Crystal; Space group; Case; Method; Result
Ag3Ga6S12Si2Sn; P-42m, #111; (111) face, from the bulk band edges; ML-HSE06; E_vac − E_CBM 4.12 eV
intermetallic Eu2MgBi6; C2/m, #12; -; ML-r²SCAN+rVV10; ΔEf with SOC -0.49 eV per atom
LiBa3Zr2N5; C2/c; -; ML-r2SCAN; CB1–CB2 separation 0.23 eV
silver gallium sulfide (AgGa5S8); P21212, #18; T/K = 300; ML-r²SCAN+rVV10; median phonon mean free path for heat conduction 44 nm